Estimates, from a fitted model

For each compound: ML-estimated relative permittivity; ML-estimated band gap [eV]
Ba4GdFe3O10, 20.2, 2.51
MgO9Sb2Sr3, 16.3, 4.34
Sr2EuNbS6, 21.7, 1.25
LiO₁.₈₇, 7.5, 1.70
Pbcn TmTiTaO6, 24.2, 3.59
Ba₃SrV₂S₉, 15.0, 1.46
PbSn₀.₂Ti₀.₈O₃, 195, 3.74
Cd0.9Zn0.1As2, 16.9, 0.98